Surrogate-model predictions

crystal & functional & remark & work of separation (WoS) [J m⁻²] \\
\hline
NbSb$_2$ (10-1) [C2/m]/La$_{10}$Si$_8$O$_3$ (10-10) [P6/mmm] & ML-predicted r²SCAN+rVV10 & - & 1.7 \\
Pt$_3$Ge (101) [I4/mcm]/Al (110) [Fm-3m] & ML-predicted r²SCAN+rVV10 & - & 3.5 \\
AgCuS (100) [Cmcm]/Se (10-10) [P3$_1$21] & ML-predicted r²SCAN+rVV10 & - & 0.3 \\
P63mc ZnO(10-10) on P-3m1 CaCd2P2(0001) & ML-predicted r²SCAN+rVV10 & - & 1 \\
R-3c Ni3C(10-14) on Pnma Ca3SiO(100) & ML-predicted r²SCAN+rVV10 & this method failed a lab check: work of separation & 2.5 \\
PrPt$_2$ (100) [Fd-3m]/TaS$_2$ (0001) [P6$_3$/mmc] & ML-predicted r²SCAN+rVV10 & - & 2 \\
P21/c Co2Al9(001) on Fm-3m Pt(100) & ML-predicted r²SCAN+rVV10 & - & 6.5 \\